Estimates, from a fitted model

For each compound: ML-estimated Debye temperature Θ_D [K]; ML-estimated volume modulus [GPa]; ML-estimated formation energy [eV/at.]; ML-estimated Hill shear modulus [GPa]; ML-estimated thermal conductivity [W/(m K)]
FeGdSe2: 223 63 -1.3 28.3 1.45
InGePd5 [P4/mmm]: 292 150 -0.50 55 37.1
B2Cu2Sr [I4/mmm]: 385 90 -0.11 52 29.3
B2LaNi: 436 130 -0.50 67 18.3
Bi2NdTl: 136 52 -0.62 18.2 12.8
Ge3La3Ni6Ru2: 267 110 -0.57 41.6 7.3
Al2Be3O18Zr6: 648 200 -3.6 99 4.37
CeO3S: 385 90 -2.7 41.7 2.69